Machine-learning estimates, not calculations

SrGd₂O₄(100) (Pnma)/boron arsenide (111)A (F4̄3m) stack; ML-predicted r2SCAN+rVV10; ideal work of separation (W_sep): 0.7 J m-2
barium zinc fluoride (110) (Cmc2₁)/magnesium niobate (100) (Pbcn) stack; ML-predicted r2SCAN+rVV10; ideal work of separation (W_sep): 1.4 J m-2
P6/mmm LaGa2(0001) on I-4 Ni3P(110); ML-predicted r2SCAN+rVV10; ideal work of separation (W_sep): 2.7 J m-2
Hf₃AlN(001) (Cmcm)/barium zirconate (100) (Pm3̄m) stack; ML-predicted r2SCAN+rVV10 (remark: this method failed a lab check: work of separation); ideal work of separation (W_sep): 2.1 J m-2
Fm-3m Ir(100) on P63/mmc Nd(0001); ML-predicted r2SCAN+rVV10; ideal work of separation (W_sep): 4.5 J m-2
PdCoO₂(011̄2) (R3̄m)/TaNi₂(001) (I4/mmm) stack; ML-predicted r2SCAN+rVV10; ideal work of separation (W_sep): 2.9 J m-2
CoPt(001) (P4/mmm)/bismuth tetratitanate (201) (C2/c) stack; ML-predicted r2SCAN+rVV10 (remark: this method failed a lab check: work of separation); ideal work of separation (W_sep): 1.9 J m-2
P6/mmm YCo5(10-10) on P4/nmm NdOCl(001); ML-predicted r2SCAN+rVV10 (remark: this method failed a lab check: work of separation); ideal work of separation (W_sep): 0.8 J m-2
MnPd(001) (P4/mmm)/TmMg(110) (Pm3̄m) stack; ML-predicted r2SCAN+rVV10; ideal work of separation (W_sep): 2.8 J m-2
Ca(111) on ZrO2(−111) (baddeleyite structure); ML-predicted r2SCAN+rVV10 (remark: this method failed a lab check: a work of adhesion's change between two substrates); separation work: 1.3 J m-2
titanium disilicide (001) (Fddd)/FeAl₃Si₂(110) (Pbcn) stack; ML-predicted r2SCAN+rVV10; ideal work of separation (W_sep): 2.8 J m-2
Pm-3n Cr3Si(111) on Fm-3m TaC(100); ML-predicted r2SCAN+rVV10; ideal work of separation (W_sep): 4.1 J m-2
Cmcm Pd3S(001) on Fd-3m LuIr2(110); ML-predicted r2SCAN+rVV10; ideal work of separation (W_sep): 3.9 J m-2
V₃Sb(100) (Pm3̄n)/ScPd₃(111) (Pm3̄m) stack; ML-predicted r2SCAN+rVV10; ideal work of separation (W_sep): 3.2 J m-2
Fm-3m Al(111) on Pm-3m YbPd(110); ML-predicted r2SCAN+rVV10; ideal work of separation (W_sep): 2.3 J m-2
LaCd(100) (Pm3̄m)/RbSmS₂(112̄0) (R3̄m) stack; ML-predicted r2SCAN+rVV10 (remark: this method failed a lab check: work of separation); ideal work of separation (W_sep): 1.4 J m-2